| Formula | Space group | Theory | Result |
|---|---|---|---|
| In2GaAlS6 | C2/c | ML-r2SCAN+rVV10 | band-gap shift per unit pressure 19 meV/GPa |
| Ga1 Ir2 Sb1 | No. 123 | ML-DFT-r2SCAN | largest principal value of ω_p 7.1 eV |